Cu-Sr compound Cu7Sr (Fm-3m, cubic), neutral Sr-site vacancy (V_Sr), at the Sr-rich extreme by ML-DFT (r2SCAN) => change in total magnetization 0.0 μB
Ba3In2Si3O12 (Ia-3d, cubic), 300 K by ML-DFT (r2SCAN) => median mean free path of heat carriers 54 nm
MnTeF6 (P-1) by ML-hybrid DFT (HSE06) => Δn 0.06
Sc12Zn5In5Sn8Ru10 (R3m) by ML-DFT (r2SCAN) => density of states at the Fermi energy 0.46 per eV per atom
titanium platinum boride (Ti5Pt2B8) (Immm, orthorhombic) by ML-DFT (r2SCAN) => ε_2^inter(1.25 eV) 31
Tm-In compound Tm13In2 (P4mm, tetragonal) by ML-r2SCAN+rVV10 => reflectance at 450 nm 51 %
BaSr2(CO3)2F2 (Cmcm), (111) surface by ML-DFT (r2SCAN) => predicted band gap at the surface 4.9 eV
yttrium indium oxide (YInO3) (R-3c, rhombohedral), 300 K by ML-r2SCAN+U => lattice contribution to the thermal conductivity with 100 nm grains 3.3 W/m·K
Ga9Ni2Sn4Pd3Au2 (I-4m2, tetragonal) by ML-DFT (r2SCAN) => volume 18 Å^3/atom
Al9FeO12(BO3)2 (P-421m, tetragonal) by ML-r2SCAN+U => energy offset ΔE to the next same-spin valence band 0.01 eV
La2Ga2WO9 (Pnma) by ML-hybrid DFT (HSE06) => predicted minimum direct band gap 4.4 eV
BeIn2Te2Se2 (C2) by ML-r2SCAN+rVV10 and r2SCAN => absolute value of the hydrostatic piezoelectric modulus d_h 0.8 pC/N